Estimates, from a fitted model

For each compound: ML-estimated average atomic volume [Å^3]; ML-estimated formation enthalpy [eV/atom]; ML-estimated bulk modulus [GPa]; ML-estimated thermal conductivity [W/(m K)]
Si3Au2: 17.34 -0.04 124 28.8
GaH4CN: 10.69 -0.25 14.0 2.74
Si0.25Sb0.75C2: 16.35 0.43 44.8 16.9
TaSCl3: 25.1 -1.34 15.9 1.22
Co2ZrC8Cl2O8: 19.01 -1.01 21.7 3.78
Sb2H10C5S2N4: 12.95 0.01 10.8 2.14
NaCo6Sb7O24 [P21/m, No. 11]: 11.49 -1.59 165 5.2
Rb2Na4Se6Mo: 30.5 -1.07 16.2 0.79
Ta2Cr2P2H6OI8 [C2/c, No. 15]: 24.2 -0.58 17.6 1.27
BrLa2O4Y: 18.28 -3.65 77 3.07
Cr5S4: 14.86 -0.72 85 3.03
KC3N3O: 15.17 -0.21 13.2 2.01
YTlS3 [Pnma]: 24.9 -1.32 43.6 1.20
Sb2Te3AsF15: 18.08 -1.99 17.1 0.68
RbTbGeSe4: 29.5 -1.30 23.0 0.88
SmZnF [P-62m]: 18.25 -2.04 75 9.2